Machine-learning estimates, not calculations

Formula & Space group & Case & Theory & Remark & Result \\
\hline
HfZrO4 & Pc & Ca on Zr's site next to interstitial F, an ordered alloy & estimated HSE06 & - & charge-conserving binding energy for Ca_Zr(0) + F_i(0) → Ca_Zr–F_i(0) 1.37 eV \\
wurtzite ZnO & P63mc & Be at an interstitial site paired with a single Al atom replacing Zn at nearest-neighbour distance & ML-HSE06 & - & binding energy with the Fermi level at mid-gap -1.15 eV \\
YOF & R-3m & Hf on interstitial sites carrying total charge +4, rhombohedral & ML-estimated r2SCAN & - & rate-limiting migration barrier 2.38 eV \\
4H-SiC & P63mc & Ni interstitial beside S at a C site & ML-predicted HSE06 & - & binding energy when E_F lies at the valence band's top -1.14 eV \\
BAs & - & C atom at an interstitial site [-1], zinc-blende & ML-predicted r2SCAN & - & migration barrier 1.19 eV \\
α-quartz SiO2 & - & Br_O-Sn_Si pair & ML-estimated HSE06 & - & binding energy, neutral complex from neutral partners 1.8 eV \\
Si3N4 & P63/m & interstitial Te atom, q = 0, β-phase & ML-estimated r2SCAN & - & long-range migration barrier 0.22 eV \\
monoclinic ZrO2 & - & interstitial Ni and Be at an interstitial site on neighbouring sites & surrogate HSE06 & shallow levels aren't counted & 0/-1 ionization level above the VBM 4.96 eV \\
ZnSe & F-43m & W hopping via vacancies, zinc-blende, on Zn's site, paired with a vacancy of Zn, charge -2 & ML-HSE06 & - & migration barrier 1.85 eV \\
rutile GeO2 & - & nearest-neighbor pair of substitutional tantalum on the germanium sublattice and magnesium at a germanium site & estimated HSE06 & - & pair binding energy at total charge -1 1.15 eV \\
bulk hexagonal BN & - & C replacing a N atom paired with a Si atom occupying a B site & surrogate HSE06 & shallow levels aren't counted & thermodynamic 0/-1 level above the valence band 4.93 eV \\
diamond cubic Si & Fd-3m & nearest-neighbor pair of a Zn_Si substitution and Au substituting for Si & ML-HSE06 & - & binding energy evaluated at mid-gap 1.61 eV \\
β-Ga2O3 & - & Cd_Ga-Cl_O complex & ML-HSE06 & shallow levels aren't counted & +2/+1 level relative to the VBM 0.3 eV \\
sinoite (Si2N2O) & - & complex of a Na_Si substitution and interstitial Cr & ML-estimated HSE06 & shallow levels aren't counted & energy of the +2/+1 transition above the valence band top 0.05 eV \\
fluorite CeO2 & - & Nb at a site normally held by Ce next to B occupying one Ce site & surrogate HSE06 & - & complex binding energy with E_F at mid-gap 0.64 eV \\
CuAu-I ordered InGaAs2 & - & F substituting for As immediately neighbouring the V_As defect, an ordered alloy & ML-predicted HSE06 & shallow levels aren't counted & transition level above valence band (+2/+1) 0.2 eV \\